{"formula": "Nb2TaHf", "sg": "No. 10", "xc": "ML-r²SCAN", "intensity reflection coefficient at 550 nm [%]": 48.1}